# Values estimated by a neural network (not simulated directly)

Cs₂Ta₃Ag₉Te₁₂Pt₄S₆ (Pnma, orthorhombic)
functional: ML-r2SCAN+rVV10
estimated ∂Eg/∂(ln V): 0.89 eV

Ba2BeS3 (Pnma)
functional: ML-r2SCAN
estimated ∂Eg/∂(ln V): 1.72 eV

CrLiGe₂O₆ (C2/c, monoclinic)
functional: ML-r2SCAN+U
estimated ∂Eg/∂(ln V): -3.18 eV

rubidium potassium gallium fluoride Rb₂KGaF₆ (C2, monoclinic)
functional: ML-r2SCAN
estimated ∂Eg/∂(ln V): -4.91 eV

CdBeSn2N4 (I-4)
functional: ML-r2SCAN+rVV10
estimated ∂Eg/∂(ln V): -2.42 eV

sodium iron gallium oxide Na₂FeGaO₄ (P-3m1, trigonal)
functional: ML-r2SCAN+U
estimated ∂Eg/∂(ln V): 0.19 eV

aluminum chromium oxide Al₄Cr₂O₉ (P-3c1, trigonal)
functional: ML-r2SCAN+U
estimated ∂Eg/∂(ln V): -2.64 eV

potassium strontium vanadium oxide K₂SrV₂O₇ (P-1, triclinic)
functional: ML-r2SCAN
estimated ∂Eg/∂(ln V): -0.37 eV

barium strontium telluride Ba₂SrTe₃ (P-3m1, trigonal)
functional: ML-r2SCAN+rVV10
estimated ∂Eg/∂(ln V): 2.26 eV

LuSrBaSbO₆ (C2, monoclinic)
functional: ML-r2SCAN
estimated ∂Eg/∂(ln V): -9.56 eV

Sn₆Ni₃V₃Mn₃O₂₃ (R3, rhombohedral)
functional: ML-r2SCAN+U
estimated ∂Eg/∂(ln V): 2.02 eV

NaAlP₂O₇ (sodium aluminium diphosphate) (P2₁/c, monoclinic)
functional: ML-r2SCAN+U
estimated ∂Eg/∂(ln V): -5.67 eV